Estimated by a model fitted to DFT

At the ML-HSE06 level, a Si_As substitution beside an In_B substitution in zinc-blende BAs shows a complex binding energy, In_B(0) + Si_As(-1) + h⁺ → In_B–Si_As(0) of 0.2 eV.

According to estimated HSE06, C replacing an O atom paired with Sn substituting for Zn in wurtzite ZnO has a neutral-state association energy of 2.46 eV.

According to ML-predicted HSE06, a Ba_Zr substitution paired with a Cu atom at an interstitial site in monoclinic ZrO2 has a pair binding energy for a Fermi level at mid-gap of 0.79 eV.

At the ML-HSE06 level, Te on O's site next to Ti on Hf's site in monoclinic HfO2 [P21/c] shows a fixed-charge binding energy (q = -2) of 1 eV.